Estimated by a model fitted to DFT

ML-HSE06 gives Ti on Al's site next to interstitial F in zinc-blende AlAs (F-43m) an E_bind for Ti_Al^{+1} + F_i^{-1} -> (Ti_Al-F_i)^{0} (positive means attraction) of 0.79 eV.
ML-estimated r2SCAN gives diffusion of interstitial selenium in zinc blende InP (F-43m) (charge state +2) a migration barrier of 1.26 eV.
surrogate HSE06 predicts that a copper interstitial defect paired with a hydrogen interstitial defect in alpha-Al2O3 (R-3c) has an E_bind for neutral pair from neutral constituents (positive means attraction) of 4.07 eV.
estimated HSE06 predicts that zinc replacing titanium paired with zirconium replacing titanium in tetragonal SrTiO3 (I4/mcm) has an E_bind for Zn_Ti^{-2} + Zr_Ti^{0} -> (Zn_Ti-Zr_Ti)^{-2} (positive means attraction) of -0.1 eV.
ML-predicted HSE06 gives silicon replacing molybdenum paired with a nitrogen interstitial defect in molybdenite (MoS2) (P63/mmc) an E_bind for neutral pair from neutral constituents (positive means attraction) of 1.78 eV.
ML-estimated HSE06 gives arsenic replacing nitrogen paired with rhenium replacing boron in BN (F-43m) an E_bind for As_N^{0} + Re_B^{+1} -> (As_N-Re_B)^{+1} (positive means attraction) of 0.5 eV.
surrogate HSE06 gives a lithium interstitial defect paired with a manganese interstitial defect in diamond cubic Si (Fd-3m) (remark: shallow levels aren't counted) a (+2/+1) level relative to the valence band maximum of 0.62 eV.
ML-estimated HSE06 predicts that magnesium replacing hafnium paired with selenium replacing oxygen in HfZrO4 (Pc) (ordered alloy) has an E_bind for E_F at the CBM (positive means attraction) of 0.42 eV.
ML-estimated HSE06 predicts that rhenium replacing gallium paired with a nitrogen interstitial defect in beta-Ga2O3 (C2/m) has an E_bind for Re_Ga^{0} + N_i^{-1} -> (Re_Ga-N_i)^{-1} (positive means attraction) of 0.81 eV.
ML-estimated HSE06 predicts that niobium replacing aluminum paired with tantalum replacing aluminum in wurtzite AlN has an E_bind for Nb_Al^{0} + Ta_Al^{0} -> (Nb_Al-Ta_Al)^{0} (positive means attraction) of 1.2 eV.
ML-estimated r2SCAN gives diffusion of interstitial iodine in bixbyite In2O3 (Ia-3) (charge state +1) a migration barrier of 1.2 eV.
ML-estimated r2SCAN gives the germanium–vacancy pair moving on the magnesium sublattice in rock salt MgO (Fm-3m) (charge state -2) a migration barrier of 2.28 eV.